Properties predicted by machine learning:

[ML-DFT (r2SCAN)] In3NiHgRu2Pt7 (P6_3/mmc): r2SCAN plasma frequency = 3.13 eV
[ML-DFT (r2SCAN)] Cu2Au5In (I4/mmm): intraband plasma frequency = 7.41 eV
[ML-DFT (r2SCAN)] Hf2Ti4Al3C3 (C2/c): intraband plasma frequency = 3.04 eV
[ML-r2SCAN, from the Fermi surface] TaRePt9W5 (P-6m2): average plasma frequency = 3.74 eV
[ML-DFT (r2SCAN)] TaCo4Ir (F-43m): intraband plasma frequency = 3.14 eV
[ML-DFT (r2SCAN)] Sc2Mo3Co (Pccn): intraband plasma frequency = 3.16 eV
[ML-DFT (r2SCAN)] Ca3Cu3Ga8 (Immm): intraband plasma frequency = 4.11 eV
[ML-DFT (r2SCAN)] Ru2Pd2Ag (C2/m): intraband plasma frequency = 4.29 eV
[ML-DFT (r2SCAN)] TaAl (Pm-3m): intraband plasma frequency = 6.40 eV
[ML-DFT (r2SCAN)] Ca2Zn4InGe3 (P-4m2): intraband plasma frequency = 4.34 eV
[ML-r2SCAN, from the Fermi surface] MgCu2Zn3 (Cmcm): average plasma frequency = 6.40 eV
[ML-DFT (r2SCAN)] TlTi2Te (Pnma): intraband plasma frequency = 1.58 eV
[ML-DFT (r2SCAN)] YPd2Al4 (Pnma): intraband plasma frequency = 4.12 eV
[ML-DFT (r2SCAN)] CaMg9Ag3 (C2/m): intraband plasma frequency = 5.25 eV
[ML-DFT (r2SCAN)] Ti5Zn3AgSn3 (I-43m): intraband plasma frequency = 1.79 eV
[ML-r2SCAN+U] Cs4KHg3F12 (Im-3m): intraband plasma frequency = 1.01 eV